Estimates, from a fitted model

Input parameters for TaInTe3: ML-estimated highest phonon frequency = 6.01 THz